Estimates, from a fitted model

Columns: ML-estimated Debye temperature [K]; ML-estimated heat conductivity [W m⁻¹ K⁻¹]; ML-estimated modulus of compression [GPa]
Sn2CS is 222 11 49.9
Ta-Zr compound Ta<sub>0.98</sub>Zr<sub>0.02</sub> is 256 49 195
SrLi2Al2TeO8 is 515 1.9 99
B<sub>8</sub>Ni (I4/mmm) is 1051 53 213
TeCr6Ge6 (C2/m) is 409 2.2 102
ScSbCo is 343 4.6 109
GdAl0.2Ga0.8 is 255 7.6 62
Mg-Nb-Pd compound MgNbPd is 293 25 135
CaFe<sub>4</sub>P<sub>12</sub> (calcium iron phosphide) is 685 9 148
La-Pt compound La<sub>2</sub>Pt<sub>7</sub> (P6<sub>3</sub>/mmc) is 235 17 165
Ca-Zn compound CaZn is 263 68 34.1
LuIn2Sn5 (I4/mmm) is 167 24 51
Pt<sub>5</sub>AgSb<sub>3</sub> (platinum silver antimonide) is 195 10 155
Ge<sub>3</sub>OsLa is 286 18 110
Zr7Fe3B8 is 574 14 188
BaCo<sub>5</sub>As<sub>3</sub> (barium cobalt arsenide) is 317 3.2 106